Surrogate-model predictions

{"formula": "Pbcn W2C(010) on Im-3m W(110)", "xc": "surrogate r2SCAN+rVV10", "W_sep [J/m^2]": 5.76}
{"formula": "AlB2 (10-11)/HoHg (111) interface", "xc": "surrogate r2SCAN+rVV10", "W_sep [J/m^2]": 2.37}
{"formula": "Fm-3m Pt(110) on Pm-3m HfRu(100)", "xc": "surrogate r2SCAN+rVV10", "W_sep [J/m^2]": 6.26}
{"formula": "Sr (10-10)/TiTc (110) interface", "xc": "surrogate r2SCAN+rVV10", "W_sep [J/m^2]": 1.83}
{"formula": "CrSb (0001)/WSe2 (0001) interface", "xc": "surrogate r2SCAN+rVV10", "remark": "this method failed a lab check: work of separation", "W_sep [J/m^2]": 0.58}
{"formula": "LiGa (110)/Cr2AlC (0001) interface", "xc": "surrogate r2SCAN+rVV10", "W_sep [J/m^2]": 3.21}
{"formula": "Nb(110) on Li3PO4(110) (lithiophosphate structure)", "xc": "surrogate r2SCAN+rVV10", "remark": "this method failed a lab check: a work of adhesion's change between two substrates", "W_sep [J/m^2]": 0.72}
{"formula": "P63/mmc Tc(0001) on P63/mmc Ru2B3(10-11)", "xc": "surrogate r2SCAN+rVV10", "W_sep [J/m^2]": 4.9}